Estimates for ideal, clean interfaces

[ML-estimated r²SCAN+rVV10] Pnma Co2Si(100) on R-3m RbTmO2(10-14) (remark: this method failed a lab check: work of separation): ideal work of separation = 1.8 J/m2
[ML-estimated r²SCAN+rVV10] R-3m Bi3Se4(0001) deposited on R-3 CrBr3(0001) (remark: this method failed a lab check: work of separation): ideal work of separation = 0.2 J/m2
[ML-estimated r²SCAN+rVV10] Pm-3m TmTl(110) on Fd-3m LaNi2(110): ideal work of separation = 2.5 J/m2
[ML-estimated r²SCAN+rVV10] C2/m CuAl(001) on Im-3m Cr(110): ideal work of separation = 3.3 J/m2
[ML-estimated r²SCAN+rVV10] R-3m RbNdSe2(0001) deposited on F-43m AlSb(111)A: ideal work of separation = 0.4 J/m2
[ML-estimated r²SCAN+rVV10] I4_1md NbAs(001) deposited on Pbam Pb3O4(100) (remark: this method failed a lab check: work of separation): ideal work of separation = 3.7 J/m2
[ML-estimated r²SCAN+rVV10] Pm-3m TiRu(100) deposited on Fm-3m CaF2(110) (remark: this method failed a lab check: work of separation): ideal work of separation = 0.9 J/m2
[ML-estimated r²SCAN+rVV10] P6/mmm YCu5(11-21) on Im-3m Mo(110): ideal work of separation = 3.6 J/m2
[ML-estimated r²SCAN+rVV10] Pt(111) on top of VSi2(11−21) (remark: this method has passed no lab check, and failed one on pairs that react): ideal work of separation = 4.6 J/m2
[ML-estimated r²SCAN+rVV10] P6_3/m Nb3S4(10-10) deposited on P6_3/mmc Os(0001): ideal work of separation = 2.5 J/m2
[ML-estimated r²SCAN+rVV10] Fd-3m LuIr2(111) deposited on Pnma Ca2Sn(100) (remark: this method failed a lab check: work of separation): ideal work of separation = 2.6 J/m2
[ML-estimated r²SCAN+rVV10] Cmcm YSi(001) deposited on R32 Ni3Se2(10-11): ideal work of separation = 1.8 J/m2